# Estimates from a network trained on simulations for known or invented materials

Crystal & Symmetry & Functional & Plasma frequency [eV] \\
\hline
GdPtRuAs2 & P21/c & ML-r2SCAN & 2.94 \\
Al5Mg6 & Immm & ML-r2SCAN & 6.60 \\
ordered CoSb1.5As0.5 & P-1 & ML-r2SCAN & 2.22 \\
RhPt2Ru3Pd2GaCa3 & Cm & ML-r2SCAN & 3.21 \\
Y8As3Te4 & C2/m & ML-r2SCAN & 2.46 \\
Sc8Ba16Sb3Te9P9 & P3 & ML-r2SCAN & 1.13 \\
Ir5Dy9O5 & P4/n & ML-r2SCAN & 2.38 \\
Sn2IrMg8 & Immm & ML-r2SCAN & 4.05 \\